Surrogate-model predictions

monoclinic HfO<sub>2</sub> in P2<sub>1</sub>/c, vanadium at an interstitial site adjacent to a F-on-O substitution by estimated HSE06 (remark: shallow levels aren't counted) => ε(3+/2+) − E<sub>v</sub> 3.01 eV